Learned estimates of DFT results (not simulated directly).

Task: estimate the ML-r²SCAN+rVV10 result for amorphous Zr52Al26Nb22 oxide (remark: a learned potential made the glass).
Answer: E 129 GPa

Task: estimate the ML-r²SCAN with HSE06 band edges result for Ta2Ni on a GaN (10-10) substrate (remark: this method failed a lab check).
Answer: Schottky barrier height for electrons 0.69 eV

Q: What does ML-PBEsol give for Mn3C (trimanganese carbide) in P6_322, hexagonal?
A: The electrical resistivity at 300 K is 99 μΩ cm.

Q: What does ML-r²SCAN+rVV10 give for the (111) surface of Sc3SbO in Pm-3m?
A: The surface formation energy is 0.91 J/m2.

Task: estimate the ML-r2SCAN result for LiDy9ReB3Mo3O31 in P1 (at 300 K).
Answer: lattice thermal conductivity κl in the absence of isotopic disorder 1.84 W/(m K)

Q: What does ML-evGW0 give for SnZnLi2S4 in P3_1, trigonal?
A: The predicted bandgap is 4.06 eV.

Q: What does ML-r²SCAN with HSE06's shift give for Sc0.6Te0.4O1.7 glass (remark: a learned potential made the glass; this method failed a lab check)?
A: The predicted Tauc-plot optical bandgap is 3.95 eV.

Task: estimate the ML-HSE06 result for In7Sc2K7O16 in R3m, rhombohedral.
Answer: predicted bandgap 2.73 eV

Task: estimate the ML-r2SCAN result for amorphous Ge38Ga24S16Se22 (remark: a learned potential made the glass).
Answer: static k value 17.0

Task: estimate the ML-r2SCAN result for Al3Hf on amorphous Al2O3, interfacial oxygen 4.5 nm⁻² (remark: a learned potential made the glass; this method failed a lab check).
Answer: effective workfunction Φ_eff 3.61 eV

Task: estimate the ML-r2SCAN result for the (11-1) surface of Y3SnSe2 in C2/m.
Answer: vacuum work function 3.00 eV

Q: What does ML-r²SCAN+rVV10 with HSE06 band edges give for Pt (111) on a scheelite-type BaWO4 (101) substrate?
A: The Schottky barrier height for electrons is 3.67 eV.

Q: What does an ML model of the study of adsorption in HSE06 (starting from r²SCAN's structures) give for the (3-2-12) Ga8Zn13AlMg9 surface in R-3, rhombohedral?
A: The H2O adsorption energy (HSE06) is -0.55 eV.

Q: What does ML-r²SCAN+rVV10 give for amorphous lanthanum aluminum zirconium oxide (Al/(La+Al+Zr) = 0.27, Zr/(La+Al+Zr) = 0.2) (remark: a learned potential made the glass)?
A: The density is 5.45 g cm⁻³.

Q: What does ML-r2SCAN give for AgFeSc2 in P4/mmm, tetragonal?
A: The formation energy is -0.12 eV per atom.

Task: estimate the ML-r²SCAN+U, with HSE06's ε∞ result for Sb32O47Te in P1, triclinic.
Answer: low-frequency dielectric constant 26.2